Estimated by a model fitted to DFT

I41/amd Sn(100) on I41/amd HfSiO4(110); estimated r2SCAN+rVV10 (remark: this method failed a lab check: work of separation); work of interfacial separation 0.36 J/m^2
P63/m Ti3Se4(11-20) on I4/m Nb4N5(100); estimated r2SCAN+rVV10; work of interfacial separation 1.18 J/m^2